- LaFeOs8Si4 in I4/mcm: ML-DFT (r2SCAN) cohesive energy 6.9 eV atom⁻¹
- FePd5Te in P4/mmm, #123: ML-DFT (r2SCAN) min. plasma freq. 2.3 eV